# A fitted model's guesses for real and hypothetical materials (not first-principles results)

We ran ML-r²SCAN on Nb$_2$Cd$_3$B$_2$Ru$_{10}$W$_9$ in #1 and found that its states at Fermi level with spin-orbit coupling is 0.413 per eV per atom.
We ran ML-r²SCAN on BaIn$_3$Al in #107 and found that its plasmonic quality −ε1/ε2 at 633 nm is 0.05.
When Rb(H$_2$SeO$_4$)(HSeO$_4$) in #14 is calculated with ML-r²SCAN, the mean sound speed is 1.93 km/s.
We ran ML-r2SCAN+U on Mn$_2$O(AsO$_4$) in #15 and found that its lead of parallel spins over the best other order is -20 meV per magnetic atom.